Estimates from a network trained on simulations

Au host with Y solute at T = 500 K | ML-r2SCAN | GB segregation free energy -0.5 eV
Li-terminated lithium aluminate (101)–silver(111) interface | ML-r²SCAN+rVV10 with HSE06 band edges | electron Schottky barrier 3.1 eV